A fitted model's guesses for real and hypothetical materials (not calculations)

WMnRuGa (F-43m), (100) surface by ML-r²SCAN → ΔE_H₂O* (r2SCAN) -0.80 eV